Surrogate-model predictions for possibly hypothetical materials (not first-principles results):

interface between YIn and AlGaN$_2$(000$\bar{1}$); ML-r2SCAN meta-GGA; interface energy: 0.34 J/m2